Machine-learning estimates, not calculations

Task: estimate the surrogate r²SCAN+rVV10 result for YNi2(110) [Fd-3m] covered by Ta(100) [Im-3m].
Answer: W_sep 4.15 J/m²

Task: estimate the surrogate r²SCAN+rVV10 result for In(110) [I4/mmm] covered by Cu(110) [Fm-3m].
Answer: W_sep 2.21 J/m²

Q: What does surrogate r²SCAN+rVV10 give for P-4m2 HgCdTe2(100) [zincblende (110)] on P-4m2 AlInP2(112) [zincblende (110)]?
A: The W_sep is 0.63 J/m².

Q: What does surrogate r²SCAN+rVV10 give for La3TaO7(110) [Cmcm] covered by La(0001) [P63/mmc] (remark: this method failed a lab check: work of separation)?
A: The W_sep is 1.38 J/m².